Estimates for ideal, clean interfaces

compound, method, remark, ideal work of separation [J/m2]
Pnma Ir3Si4(100) on Imma BaAg2(011), ML-estimated r²SCAN+rVV10, -, 1.8
cubic SrMg(110)/cubic YZn(100) interface, ML-estimated r²SCAN+rVV10, -, 1.9
orthorhombic NbB(111)/trigonal BaMg2Bi2(10-11) interface, ML-estimated r²SCAN+rVV10, this method failed a lab check: work of separation, 1.6
P63/mmc Zn(10-10) on Ibam V6Si5(011), ML-estimated r²SCAN+rVV10, -, 2.7
HfO2(001) (Pbca)/cubic CaO(100) interface, ML-estimated r²SCAN+rVV10, -, 1.4
trigonal Sc2C(10-10)/orthorhombic Ba2ZnBi2(011) interface, ML-estimated r²SCAN+rVV10, this method failed a lab check: work of separation, 1.2
trigonal CaZn2As2(0001)/Ruddlesden-Popper Ba2ZrS4(001) interface, ML-estimated r²SCAN+rVV10, -, 0.7
Fd-3m HfMo2(100) on Im-3m Mo(111), ML-estimated r²SCAN+rVV10, -, 5.4
Pd(111) on SnO(001) (litharge structure), ML-estimated r²SCAN+rVV10, this method failed a lab check: a work of adhesion's change between two substrates, 2.3
cementite-type Cr3C(001)/trigonal TiTe2(0001) interface, ML-estimated r²SCAN+rVV10, -, 2
R-3m RbHoSe2(0001) on Fm-3m Na2Se(111), ML-estimated r²SCAN+rVV10, -, 0.5
cubic TiW(111) [bcc (111)]/rhombohedral Ti5Al2C3(0001) interface, ML-estimated r²SCAN+rVV10, -, 4.3